Machine-learning estimates, not calculations

| Formula | Functional | Remark | Work of separation [J/m²] |
|---|---|---|---|
| CuS(0001) [P6<sub>3</sub>/mmc] on top of SrIn<sub>2</sub>O<sub>4</sub>(100) [Pnma] | ML-predicted r²SCAN+rVV10 | this method failed a lab check: work of separation | 1.18 |
| NbB<sub>2</sub>(0001) [P6/mmm] on top of CaZnF<sub>4</sub>(101) [I4<sub>1</sub>/a] | ML-predicted r²SCAN+rVV10 | this method failed a lab check: work of separation | 2.01 |
| Ti<sub>3</sub>O(0001) [P-31c] on top of MnTiO<sub>3</sub>(0001) [R-3] | ML-predicted r²SCAN+rVV10 | this method failed a lab check: work of separation | 3.63 |
| V<sub>3</sub>B<sub>4</sub>(110) [Immm] on top of Ca<sub>4</sub>Sb<sub>2</sub>O(001) [I4/mmm] | ML-predicted r²SCAN+rVV10 | this method failed a lab check: work of separation | 1.33 |
| P4/mmm PdHg(110) on I-4 Ni3P(101) | ML-predicted r²SCAN+rVV10 | - | 2.51 |
| HfH<sub>2</sub>(112) [I4/mmm] on top of Na(110) [Im-3m] | ML-predicted r²SCAN+rVV10 | - | 0.99 |
| C2/m Sr2Ru3O10(10-1) on Fm-3m AgCl(100) | ML-predicted r²SCAN+rVV10 | this method failed a lab check: work of separation | 0.72 |
| Fm-3m Cu(100) on P63/mmc Lu(10-11) | ML-predicted r²SCAN+rVV10 | - | 3.19 |
| VNi<sub>3</sub>(112) [I4/mmm] on top of InF<sub>3</sub>(0001) [R-3c] | ML-predicted r²SCAN+rVV10 | this method failed a lab check: work of separation | 1.36 |
| MgAl<sub>2</sub>C<sub>2</sub>(0001) [P-3m1] on top of KZnF<sub>3</sub>(100) [Pm-3m] | ML-predicted r²SCAN+rVV10 | - | 1.41 |
| Pm-3m Fe4N(100) on Fm-3m NaCl(100) | ML-predicted r²SCAN+rVV10 | this method failed a lab check: work of separation | 0.72 |
| Cmcm Nb2B3(111) on P-6m2 TaN(10-10) | ML-predicted r²SCAN+rVV10 | - | 2.12 |
| P2/c ZnWO4(110) on P21/m PbTi3O7(001) | ML-predicted r²SCAN+rVV10 | - | 1.28 |
| Be(0001) on top of delafossite-structured PdCoO<sub>2</sub>(01−12) | ML-predicted r²SCAN+rVV10 | this method has passed no lab check, and failed one on pairs that react | 2.85 |
| P6/mmm TiB2(10-12) on P63/mmc NiSb(10-11) | ML-predicted r²SCAN+rVV10 | - | 3.59 |
| P6/mmm NbB2(0001) on Pm-3m RuAl(111) | ML-predicted r²SCAN+rVV10 | - | 5.23 |
| Ti<sub>6</sub>O(10-10) [P-31c] on top of ErMg(111) [Pm-3m] | ML-predicted r²SCAN+rVV10 | - | 3.13 |
| Mo<sub>2</sub>N(001) [I4<sub>1</sub>/amd] on top of Mo(100) [Im-3m] | ML-predicted r²SCAN+rVV10 | - | 4.36 |
| FeNi(001) [P4/mmm] on top of SrAl<sub>4</sub>O<sub>7</sub>(001) [C2/c] | ML-predicted r²SCAN+rVV10 | this method failed a lab check: work of separation | 1.89 |
| PrH<sub>2</sub>(111) [Fm-3m] on top of TaN(10-10) [P-6m2] | ML-predicted r²SCAN+rVV10 | - | 2.19 |
| YH<sub>2</sub>(111) [Fm-3m] on top of Ba<sub>3</sub>SnO(111) [Pm-3m] | ML-predicted r²SCAN+rVV10 | - | 1.47 |
| Cr<sub>3</sub>C<sub>2</sub>(001) [Pnma] on top of Rh(111) [Fm-3m] | ML-predicted r²SCAN+rVV10 | - | 5.3 |
| Ta<sub>5</sub>Si<sub>3</sub>(101) [I4/mcm] on top of Cu(100) [Fm-3m] | ML-predicted r²SCAN+rVV10 | - | 3.48 |
| K(110) on top of sinoite-structured Si<sub>2</sub>N<sub>2</sub>O(110) | ML-predicted r²SCAN+rVV10 | this method failed its lab check | 1.2 |
| R-3m SrCN2(11-20) on Cmc21 Si2N2O(100) | ML-predicted r²SCAN+rVV10 | - | 1.93 |
| Sc<sub>2</sub>O<sub>2</sub>S(0001) [P6<sub>3</sub>/mmc] on top of Nd<sub>2</sub>O<sub>2</sub>S(0001) [P-3m1] | ML-predicted r²SCAN+rVV10 | - | 0.85 |
| Pb(111) [Fm-3m] on top of V<sub>2</sub>AlC(0001) [P6<sub>3</sub>/mmc] | ML-predicted r²SCAN+rVV10 | - | 2.78 |
| P4/mmm TiAl(101) on C2221 BaNb2O6(001) | ML-predicted r²SCAN+rVV10 | this method failed a lab check: work of separation | 1.93 |
| Pm-3m Ni3Ge(111) on I-42d ZnSnAs2(110) | ML-predicted r²SCAN+rVV10 | this method failed a lab check: work of separation | 1.85 |
| TiTe<sub>2</sub>(0001) [P-3m1] on top of PdCu<sub>3</sub>(111) [Pm-3m] | ML-predicted r²SCAN+rVV10 | - | 1.32 |
| Nb<sub>2</sub>C(100) [Pnma] on top of ZrSiSe(001) [P4/nmm] | ML-predicted r²SCAN+rVV10 | - | 1.92 |
| Pd(001) on KBr(001) (rock salt structure) | ML-predicted r²SCAN+rVV10 | this method failed a lab check: a work of adhesion's change between two substrates | 0.64 |